# Values estimated by a neural network for known or invented materials (not calculations)

Formula & Symmetry & Functional & Conduction-band spin-splitting coefficient α [eV Å] \\
\hline
RbPO$_{3}$NH$_{3}$ & P2$_{1}$/c, no. 14 & ML-r2SCAN+SOC & 0.0000 \\
NaSnO(PO4) & C2/c & ML-r2SCAN+SOC & 0.0000 \\
YTaO$_{4}$ & C2/m, no. 12 & ML-r2SCAN+SOC & 0.0000 \\
ZnZrNi$_{2}$Sb$_{2}$ & I$\bar{4}$2d, no. 122 & ML-r2SCAN+SOC & 0.1209 \\
ordered RbTe$_{0.5}$S$_{1.5}$ & Pnma, no. 62 & ML-r2SCAN+SOC & 0.0000 \\
Na$_{2}$VO$_{3}$ & Cmc2$_{1}$, no. 36 & ML-r2SCAN+SOC & 0.0464 \\
C16H12CdF6O4 & C2/c & ML-r2SCAN+SOC & 0.0000 \\
HgCN2 & P21/c & ML-r2SCAN+SOC & 0.0000 \\
CsTlBaBr$_{4}$ & P2$_{1}$/m, no. 11 & ML-r2SCAN+SOC & 0.0000 \\
HoSc$_{3}$O$_{6}$ & P2$_{1}$/m, no. 11 & ML-r2SCAN+SOC & 0.0000 \\
LiCN & Pnma, no. 62 & ML-r2SCAN+SOC & 0.0000 \\
KBiTiO4 & P21/c & ML-r2SCAN+SOC & 0.0000 \\
ordered Mg$_{0.75}$Zn$_{0.25}$Te & P1, no. 1 & ML-r2SCAN+SOC & 0.0904 \\
SrAg2SiF8 & Pmmm & ML-r2SCAN+SOC & 0.0000 \\
FrInO$_{2}$ & R$\bar{3}$m, no. 166 & ML-r2SCAN+SOC & 0.0000 \\
Cs$_{3}$GaTe$_{3}$ & C2/m, no. 12 & ML-r2SCAN+SOC & 0.0000 \\